Surrogate-model predictions

Al(001)/B-terminated Mo₂B(001) stack; ML-estimated r²SCAN+rVV10 (remark: this method has passed no lab check, and failed one on pairs that react); ideal work of separation: 3.4 J/m^2